Estimates, from a fitted model

For each compound: ML-estimated elastic constant c12 [GPa]; ML-estimated polycrystalline shear modulus [GPa]; ML-estimated volume per atom [Å³]
hexagonal Os$_{0.72}$Ru$_{0.28}$ [P6$_3$/mmc] is 220 257 13.9
Mg$_{0.1}$Cu$_{0.4}$Zn$_{0.5}$Fe$_{1.3}$Co$_{0.7}$O$_4$ is 140 60 10.4
Sc$_2$CBr$_2$ is 41 27.5 20
Zn$_{0.98}$Mn$_{0.02}$O$_2$H$_2$ is 47 16.5 10.6
CsK$_2$IBr$_2$ is 6.6 6.4 42
Cd$_2$Sn is 37 16.3 26
MoMg$_6$ is 31 30.3 21
V0.9Cr0.1 is 120 49.9 13.6
Ho$_2$Zr$_2$O$_7$ is 100 92 13.1
Ca3Tm2Al9Ag2 is 35 46.2 21
ZrSe$_{1.2}$O$_{0.8}$ is 67 41.2 18.6
Nb$_{0.91}$Cr$_{0.09}$ is 130 36.7 17.6
Ni$_{2.888}$Pt$_{0.152}$Al$_{0.88}$Ta$_{0.08}$ is 150 83 11.6
Fe0.61Ni3.39 [Fm-3m] is 150 84 11.1
I4Pb is 9 5.6 44
hexagonal CeCd$_2$ [P6/mmm] is 32 23.7 26
AgCl$_{0.03}$F$_{0.97}$ is 59 12.3 15.1
Zr$_3$As$_4$ is 61 61 19.2
Rb2AgBiCl6 is 21 8.8 30
MnZn6Se8 is 44 24.1 23
rubidium hexafluorophosphate is 9 7.1 15.0
Mn$_3$Ga$_2$(SiO$_4$)$_3$ is 110 84 10.2
Bi$_{0.89}$P$_{0.11}$ is 26 13.5 33
AgRh is 150 55 15.2
Fe$_{0.47}$Ni$_{0.53}$ is 120 78 11.5
Dy$_{1.98}$Y$_{0.02}$Se$_3$ is 41 33.5 25
Ag$_2$InO$_4$Y is 74 32.5 15.3
ScLuCu2 is 65 39.5 18.2
LiFeF$_4$ is 48 34.3 11.1
ZrTa$_{12}$ is 150 65 18.5
LiAlCu$_2$ is 71 43.6 12.8
Ti$_{3.5}$Zr$_{1.5}$Sn$_3$ is 100 56 19.9